Estimates, from a fitted model

# ML-estimated formation enthalpy [eV/atom]; ML-estimated melting point [K]
Ce$_{2}$Ni is -0.26, 800
monoclinic Au$_{6}$B (C2/c, #15) is 0.14, 1000
cubic Ge$_{0.9824}$Te$_{0.95}$S$_{0.05}$ (Fm-3m, #225) is -0.20, 890
Rh$_{5}$Si$_{3}$ is -0.79, 1800
bromine(V) oxide (Br$_{2}$O$_{5}$) is 0.03, 380
ZrAl13 is -0.17, 1100
S$_{4}$TaY is -1.59, 1600
Ge$_{3}$La$_{7}$ is -0.66, 1500